{"compound": "Pt(100)–1L SnSe interface", "method": "ML-r2SCAN+rVV10 with HSE06 band edges", "remark": "this method failed a lab check", "Schottky barrier Φ_n [eV]": 0.67}
{"compound": "interface between SbTa and a-SiO2", "method": "ML-r2SCAN", "remark": "a learned potential made the glass; this method failed a lab check", "effective work function (EWF) [eV]": 4.55}